Machine-learning estimates for possibly hypothetical materials.

[ML-DD-RSH-CAM] MgO2Sr (No. 141), V_O (remark: further charges may be stable): ε(0/+) − Ev = 4.8 eV
[ML-r²SCAN with HSE06 band edges] N2SeTh2 (No. 194), V_N (remark: further charges may be stable): ε(0/+) − Ev = 2.1 eV
[ML-DD-RSH-CAM] Mg2Te3Zn (No. 9), Zn_Te (remark: further charges may be stable): ε(0/+) − Ev = 1.7 eV
[ML-HSE06] molybdenum trioxide (No. 11), O_i (remark: further charges may be stable): ε(0/+) − Ev = 1.8 eV
[ML-HSE06] CaSc2Fe2SiO9 (P3), La on Ca's site (remark: further charges may be stable): ε(0/+) − Ev = 3.7 eV
[ML-DD-RSH-CAM] FeSi4As4 (P1), O on As's site (remark: further charges may be stable): ε(0/+) − Ev = 1.3 eV
[ML-r²SCAN with HSE06 band edges] AsBeCaP3SiSn (No. 2), V_As (remark: further charges may be stable): ε(0/+) − Ev = 0.6 eV
[ML-DD-RSH-CAM] potassium tantalate (No. 12), Rh_Ta (remark: further charges may be stable): ε(0/+) − Ev = 1.9 eV
[ML-HSE06] BaHf3O10Ti (No. 55), V_O (remark: further charges may be stable): ε(0/+) − Ev = 1.5 eV
[ML-DD-RSH-CAM] As2Ca (No. 96), V_As (remark: further charges may be stable): ε(0/+) − Ev = 0.9 eV
[ML-r²SCAN with HSE06 band edges] BaAl2B2O7 (R32), Sm on Al's site (remark: further charges may be stable; 4f levels left out): ε(0/+) − Ev = 1.1 eV
[ML-r²SCAN+rVV10 with HSE06 band edges] C12H10Dy2O16 (No. 2), Mo_O (remark: further charges may be stable; 4f levels left out): ε(0/+) − Ev = 2.8 eV
[ML-HSE06] ordered In0.75Al0.25As (No. 215), As_i (remark: further charges may be stable): ε(0/+) − Ev = 0.8 eV
[ML-DD-RSH-CAM] ordered In0.5Al1.5O3 (No. 33), Tm_Al (remark: further charges may be stable; 4f levels left out): ε(0/+) − Ev = 1.8 eV
[ML-HSE06] ordered Cd0.5Zn0.5Se (No. 156), In_Cd (remark: further charges may be stable): ε(0/+) − Ev = 1.8 eV
[ML-DD-RSH-CAM] Ca2CdGe2O7 (P-421m), O vacancy (remark: further charges may be stable): ε(0/+) − Ev = 3.5 eV
[ML-HSE06] Cu2O7Sr4 (No. 14), H_i (remark: further charges may be stable): ε(0/+) − Ev = 1.1 eV
[ML-HSE06] barium oxide (No. 136), H_i (remark: further charges may be stable): ε(0/+) − Ev = 2.8 eV
[ML-DD-RSH-CAM] BaCaO6Sn2 (No. 123), V_Sn (remark: further charges may be stable): ε(0/+) − Ev = 2.3 eV
[ML-r²SCAN+rVV10 with HSE06 band edges] ordered Cd0.75Zn0.25Te (No. 215), In_Cd (remark: further charges may be stable): ε(0/+) − Ev = 1.7 eV
[ML-r²SCAN with HSE06 band edges] bismuth oxide (No. 56), Sn_Bi (remark: further charges may be stable): ε(0/+) − Ev = 1.8 eV
[ML-r²SCAN with HSE06 band edges] LuAP (No. 7), Cl_O (remark: further charges may be stable): ε(0/+) − Ev = 6.4 eV
[ML-HSE06] PtC2O5 (P-1), Br on O's site (remark: further charges may be stable): ε(0/+) − Ev = 1.3 eV
[ML-DD-RSH-CAM] barium arsenate (No. 166), O_i (remark: further charges may be stable): ε(0/+) − Ev = 2.7 eV
[ML-HSE06] ZnSe (P3221), interstitial Zn (remark: further charges may be stable): ε(0/+) − Ev = 1.9 eV
[ML-r²SCAN+rVV10 with HSE06 band edges] GeS5TaTl (No. 2), Pb_Tl (remark: further charges may be stable): ε(0/+) − Ev = 1.4 eV
[ML-HSE06] GePtSe (No. 29), F_Se (remark: further charges may be stable): ε(0/+) − Ev = 0.8 eV
[ML-DD-RSH-CAM] Dy9I2O20Sb5 (No. 217), V_O (remark: further charges may be stable; 4f levels left out): ε(0/+) − Ev = 2.6 eV
[ML-HSE06] Sb3ScTe6 (No. 8), Te_Sc (remark: further charges may be stable): ε(0/+) − Ev = 0.4 eV
[ML-r²SCAN with HSE06 band edges] ScInS3 (P3m1), In vacancy (remark: further charges may be stable): ε(0/+) − Ev = 0.7 eV
[ML-HSE06] Ag2AlGaSe4 (No. 82), V_Al (remark: further charges may be stable): ε(0/+) − Ev = 0.5 eV
[ML-HSE06] BeCd4S5 (No. 82), In_Cd (remark: further charges may be stable): ε(0/+) − Ev = 2.6 eV